Machine-learning estimates, not calculations

{"formula": "monoclinic HfO2", "case": "tungsten–tungsten defect pair (W_Hf–W_Hf)", "xc": "ML-hybrid DFT (HSE06)", "complex binding energy (> 0 is attractive) for W_Hf (q = +2) + W_Hf (q = +2) ⇌ (W_Hf-W_Hf) (q = +4) [eV]": -0.59}
{"formula": "ZB GaAs", "case": "manganese–selenium defect pair (Mn_Ga–Se_As)", "xc": "estimated hybrid DFT (HSE06)", "complex binding energy (> 0 is attractive) for Mn_Ga (q = 0) + Se_As (q = +1) ⇌ (Mn_Ga-Se_As) (q = +1) [eV]": 0.32}
{"formula": "theta-Al2O3", "case": "strontium–hydrogen defect pair (Sr_Al–H_i)", "xc": "surrogate hybrid DFT (HSE06)", "complex binding energy (> 0 is attractive) for Sr_Al (q = -1) + H_i (q = -1) ⇌ (Sr_Al-H_i) (q = -2) [eV]": -0.27}
{"formula": "indium gallium zinc oxide (InGaZnO4)", "sg": "#10", "case": "titanium–oxygen defect pair (Ti_Ga–O_i), atomically ordered alloy", "xc": "ML-hybrid DFT (HSE06)", "complex binding energy (> 0 is attractive) for Fermi energy at mid-gap [eV]": 0.19}
{"formula": "wurtzite AlN", "sg": "#186", "case": "vacancy–nitrogen defect pair (V_Al–N_i)", "xc": "ML-predicted hybrid DFT (HSE06)", "complex binding energy (> 0 is attractive) for neutral pair from neutral constituents [eV]": 4.38}
{"formula": "diamond cubic Si", "sg": "#227", "case": "substitutional platinum impurity adjacent to vanadium in an interstitial position", "xc": "ML-hybrid DFT (HSE06)", "complex binding energy (> 0 is attractive) for Pt_Si (q = 0) + vanadium_i (q = +1) ⇌ (Pt_Si-vanadium_i) (q = +1) [eV]": 1.24}
{"formula": "4H-SiC", "case": "iron–oxygen defect pair (Fe_Si–O_C)", "xc": "ML-predicted hybrid DFT (HSE06)", "complex binding energy (> 0 is attractive) for Fermi energy at the valence band edge [eV]": 0.58}
{"formula": "HfSiO4", "sg": "#141", "case": "niobium–vacancy defect pair (Nb_Hf–V_Si)", "xc": "ML-hybrid DFT (HSE06)", "complex binding energy (> 0 is attractive) for Fermi energy at the conduction band edge [eV]": -1.47}
{"formula": "alpha-quartz SiO2", "sg": "P3221", "case": "Mg on Si's site next to a vacancy of Si", "xc": "ML-hybrid DFT (HSE06)", "complex binding energy (> 0 is attractive) for Mg_Si (q = 0) + V_Si (q = 0) ⇌ (Mg_Si-V_Si) (q = 0) [eV]": 3.58}
{"formula": "zinc-blende Si0.5Ge0.5", "case": "carbon–nickel defect pair (C_Ge–Ni_i), atomically ordered alloy", "xc": "ML-hybrid DFT (HSE06)", "complex binding energy (> 0 is attractive) for neutral pair from neutral constituents [eV]": 0.21}
{"formula": "monoclinic Ga2O3", "case": "indium–fluorine defect pair (In_Ga–F_i)", "xc": "ML-estimated hybrid DFT (HSE06)", "complex binding energy (> 0 is attractive) for In_Ga (q = 0) + F_i (q = -1) ⇌ (In_Ga-F_i) (q = -1) [eV]": 0.25}
{"formula": "hexagonal BN", "case": "zirconium–vacancy defect pair (Zr_B–V_N)", "xc": "estimated hybrid DFT (HSE06)", "complex binding energy (> 0 is attractive) for Fermi energy at mid-gap [eV]": 3.25}
{"formula": "rock-salt MgO", "case": "arsenic–lithium defect pair (As_O–Li_Mg)", "xc": "ML-predicted hybrid DFT (HSE06)", "complex binding energy (> 0 is attractive) for Fermi energy at the valence band edge [eV]": 3.25}
{"formula": "bixbyite In2O3", "sg": "Ia-3", "case": "interstitial Cu next to interstitial Cu", "xc": "surrogate hybrid DFT (HSE06)", "complex binding energy (> 0 is attractive) for Cu_i (q = +1) + Cu_i (q = +2) ⇌ (Cu_i-Cu_i) (q = +3) [eV]": -0.35}
{"formula": "cubic Sc2O3", "sg": "Ia-3", "case": "Mg on Sc's site next to interstitial Fe", "xc": "surrogate hybrid DFT (HSE06)", "complex binding energy (> 0 is attractive) for Mg_Sc (q = -1) + Fe_i (q = 0) ⇌ (Mg_Sc-Fe_i) (q = -1) [eV]": 0.28}
{"formula": "A-La2O3", "case": "silicon–tin defect pair (Si_La–Sn_La)", "xc": "ML-hybrid DFT (HSE06)", "complex binding energy (> 0 is attractive) for Si_La (q = -1) + Sn_La (q = -3) ⇌ (Si_La-Sn_La) (q = -4) [eV]": 0.56}
{"formula": "ordered Hf0.5Zr0.5O2", "sg": "#7", "case": "magnesium–sodium defect pair (Mg_Hf–Na_Hf), atomically ordered alloy", "xc": "ML-estimated hybrid DFT (HSE06)", "complex binding energy (> 0 is attractive) for Mg_Hf (q = 0) + Na_Hf (q = 0) ⇌ (Mg_Hf-Na_Hf) (q = 0) [eV]": 1.47}
{"formula": "zincite (ZnO)", "case": "aluminum–chromium defect pair (Al_Zn–Cr_i)", "xc": "ML-predicted hybrid DFT (HSE06)", "complex binding energy (> 0 is attractive) for Al_Zn (q = +1) + Cr_i (q = +3) ⇌ (Al_Zn-Cr_i) (q = +4) [eV]": -1.57}
{"formula": "Si2N2O", "sg": "Cmc21", "case": "O on Si's site next to Sc on Si's site", "xc": "surrogate hybrid DFT (HSE06)", "complex binding energy (> 0 is attractive) for O_Si (q = +1) + Sc_Si (q = -1) ⇌ (O_Si-Sc_Si) (q = 0) [eV]": 1.63}
{"formula": "monoclinic ZrO2", "sg": "#14", "case": "gallium–oxygen defect pair (Ga_Zr–O_i)", "xc": "ML-hybrid DFT (HSE06)", "complex binding energy (> 0 is attractive) for Fermi level at the host's own trapped hole's level [eV]": 0.72}
{"formula": "zinc-blende GaP", "sg": "#216", "case": "arsenic–bromine defect pair (As_Ga–Br_P)", "xc": "estimated hybrid DFT (HSE06)", "complex binding energy (> 0 is attractive) for Fermi energy at the conduction band edge [eV]": 1.07}
{"formula": "wurtzite GaN", "sg": "P63mc", "case": "F on N's site next to a vacancy of N", "xc": "ML-estimated hybrid DFT (HSE06)", "complex binding energy (> 0 is attractive) for Fermi energy at the conduction band edge [eV]": 0.88}
{"formula": "beta-Si3N4", "case": "tin–hydrogen defect pair (Sn_Si–H_i)", "xc": "estimated hybrid DFT (HSE06)", "complex binding energy (> 0 is attractive) for Sn_Si (q = 0) + H_i (q = +1) ⇌ (Sn_Si-H_i) (q = +1) [eV]": 0.1}
{"formula": "cubic diamond (C)", "case": "antimony–tin defect pair (Sb_C–Sn_C)", "xc": "ML-hybrid DFT (HSE06)", "complex binding energy (> 0 is attractive) for Sb_C (q = +1) + Sn_C (q = 0) + h⁺ ⇌ (Sb_C-Sn_C) (q = +2) [eV]": -3.04}
{"formula": "rutile GeO2", "case": "boron–sulfur defect pair (B_Ge–S_O)", "xc": "estimated hybrid DFT (HSE06)", "complex binding energy (> 0 is attractive) for neutral pair from neutral constituents [eV]": 1.82}
{"formula": "rutile SnO2", "case": "aluminum–strontium defect pair (Al_Sn–Sr_Sn)", "xc": "ML-hybrid DFT (HSE06)", "complex binding energy (> 0 is attractive) for Al_Sn (q = -1) + Sr_Sn (q = 0) ⇌ (Al_Sn-Sr_Sn) (q = -1) [eV]": 1.04}
{"formula": "ceria (CeO2)", "sg": "Fm-3m", "case": "Sr on Ce's site next to Ta on Ce's site", "xc": "ML-hybrid DFT (HSE06)", "complex binding energy (> 0 is attractive) for Sr_Ce (q = 0) + Ta_Ce (q = +1) ⇌ (Sr_Ce-Ta_Ce) (q = +1) [eV]": 0.66}
{"formula": "diamond-cubic Ge", "sg": "#227", "case": "platinum–oxygen defect pair (Pt_Ge–O_i)", "xc": "ML-hybrid DFT (HSE06)", "complex binding energy (> 0 is attractive) for Fermi energy at mid-gap [eV]": 0.54}
{"formula": "cubic Y2O3", "case": "lithium–nickel defect pair (Li_i–Ni_i)", "xc": "ML-estimated hybrid DFT (HSE06)", "complex binding energy (> 0 is attractive) for Li_i (q = +1) + Ni_i (q = +1) ⇌ (Li_i-Ni_i) (q = +2) [eV]": -0.25}
{"formula": "sphalerite (ZnS)", "case": "silver–carbon defect pair (Ag_Zn–C_Zn)", "xc": "ML-hybrid DFT (HSE06)", "complex binding energy (> 0 is attractive) for Fermi energy at the valence band edge [eV]": 0.54}
{"formula": "ZnTe", "sg": "F-43m", "case": "Hf on Zn's site next to a vacancy of Zn", "xc": "estimated hybrid DFT (HSE06)", "complex binding energy (> 0 is attractive) for Hf_Zn (q = 0) + V_Zn (q = -2) ⇌ (Hf_Zn-V_Zn) (q = -2) [eV]": 0.26}